Estimated by a model fitted to DFT

When the nearest-neighbour configuration of interstitial Li and Ti substituting for Si in 4H-SiC (P63mc) is calculated with estimated HSE06, the E_B (neutral) is 1.26 eV.
We ran estimated HSE06 on Ti replacing an Al atom next to a Cu atom at an interstitial site in α-Al2O3 and found that its defect-pair binding energy for Ti_Al(+1) + Cu_i(+3) → Ti_Al–Cu_i(+4) is -1.2 eV.
We ran ML-predicted HSE06 on tantalum at a germanium site beside antimony on the germanium site in tetragonal GeO2 and found that its binding energy, neutral complex from neutral partners is -0.22 eV.
We ran estimated HSE06 on Ga on N's site next to W on Al's site in w-AlN and found that its binding energy for Ga_N(-2) + W_Al(0) → Ga_N–W_Al(-2) is 1.89 eV.
When a complex of an Au atom occupying a Ge site and a Si vacancy in zinc-blende SiGe (an ordered alloy) is calculated with estimated HSE06, the energy lowering upon pairing, Au_Ge(0) + v_Si(-1) → Au_Ge–v_Si(-1) is 1.8 eV.
We ran ML-HSE06 on the 1NN complex of a single S atom replacing O with Ti at a site normally held by Sn in α-SnO and found that its binding energy (attraction positive) for S_O(0) + Ti_Sn(0) → S_O–Ti_Sn(0) is 0.03 eV.
When a boron atom occupying a hafnium site paired with titanium on the hafnium site in o-HfO2 (Pca21) is calculated with ML-predicted HSE06, the complex binding energy for total charge +3 is 0.41 eV.
When the Sc_La-Y_Al complex in rhombohedral LaAlO3 (R-3c) is calculated with ML-estimated HSE06, the binding energy (positive if they attract) (Fermi level at the conduction band's bottom) is 0.32 eV.
We ran ML-estimated HSE06 on the Co interstitial next to a single Ga vacancy in zinc-blende GaP and found that its energy lowering upon pairing, v_Ga(0) + Co_i(+1) → v_Ga–Co_i(+1) is 0.87 eV.
When the nearest-neighbour pair of P on the Si sublattice and an extra Li atom between lattice sites in α-quartz SiO2 is calculated with ML-predicted HSE06, the binding energy with the Fermi level at the conduction band's bottom is 0.44 eV.
We ran ML-predicted HSE06 on Ga at an interstitial site and the Y-on-Ga substitution on neighbouring sites in wurtzite GaN and found that its E_B (neutral) is 0.36 eV.
We ran ML-predicted HSE06 on the S_O-Y_Hf pair in Hf0.5Zr0.5O2 in hafnia's polar orthorhombic form, with Hf and Zr in alternate (001) planes and found that its binding energy with pair and constituents neutral is 1.27 eV.
When a nearest-neighbor pair of Hf substituting for Zr and Fe in place of one Zr atom in baddeleyite (ZrO2) is calculated with ML-estimated HSE06, the energy lowering upon pairing, Fe_Zr(-2) + Hf_Zr(0) → Fe_Zr–Hf_Zr(-2) is 0.02 eV.
We ran ML-estimated HSE06 on Cl on O's site next to Ga on Hf's site in zircon-type HfSiO4 and found that its binding energy in the neutral charge state is 7.2 eV.
We ran ML-estimated HSE06 on Sc at a site normally held by Ga with the In_Ga substitutional defect as its nearest neighbour in β-Ga2O3 and found that its binding energy (positive if they attract) (between neutral defects) is 0.01 eV.
We ran ML-HSE06 on the nearest-neighbour configuration of one Bi atom in place of a host Ge atom and the V_Ge defect in germanium and found that its pair binding energy for a Fermi level at mid-gap is 1.48 eV.
We ran ML-predicted HSE06 on the Be interstitial with the C_i defect as its nearest neighbour in silicon and found that its fixed-charge binding energy (q = 0) is 2.11 eV.
When the Ga_Mg substitutional defect paired with interstitial Mn at nearest-neighbour distance in MgO (Fm-3m) is calculated with ML-predicted HSE06, the pair binding energy for a Fermi level at the conduction band's bottom is 0.6 eV.
We ran estimated HSE06 on the vanadium interstitial next to the N interstitial in cubic diamond (carbon) and found that its pairing energy for Nᵢ′ + vanadiumᵢ• → (Nᵢ–vanadiumᵢ)× (energy released on pairing) is 4.3 eV.
We ran ML-predicted HSE06 on the 1NN complex of N at a site normally held by O with one Cr atom in an interstitial position in wurtzite ZnO (P63mc) and found that its neutral-state association energy is 2.03 eV.
When Se at an O site beside P replacing an Y atom in cubic Y2O3 is calculated with estimated HSE06, the energy gain upon P_Y(+2) + Se_O(+4) → P_Y–Se_O(+6) is -0.02 eV.
We ran ML-predicted HSE06 on the first-neighbour pair formed by the Li interstitial and S substituting for N in β-Si3N4 and found that its charge-conserving binding energy for S_N(+1) + Li_i(+1) → S_N–Li_i(+2) is -0.55 eV.
When O on As's site next to Y on Ga's site in zinc-blende GaAs is calculated with ML-predicted HSE06, the neutral binding energy is 1.06 eV.
We ran estimated HSE06 on Sb on B's site next to Sn on B's site in cubic BAs (F-43m) and found that its binding energy of the neutral pair is -0.17 eV.
When the As_In-Ni_i pair in zinc-blende InP is calculated with ML-estimated HSE06, the binding energy (positive if they attract) (As_In(0) + Ni_i(0) → As_In–Ni_i(0)) is 0.56 eV.
When a complex of a vacancy on the In site and a Li atom at an interstitial site in bixbyite In2O3 is calculated with estimated HSE06, the binding energy (positive if they attract) (Fermi level at the conduction band's bottom) is 2.63 eV.
We ran ML-HSE06 on a bromine atom occupying an oxygen site next to a hydrogen interstitial in hexagonal La2O3 and found that its binding energy in the neutral charge state is 3.54 eV.
We ran ML-HSE06 on the first-neighbour pair formed by C substituting for B and one F atom in place of a host N atom in bulk hexagonal BN and found that its reaction energy gain for C_B(0) + F_N(0) → C_B–F_N(0) is 1.63 eV.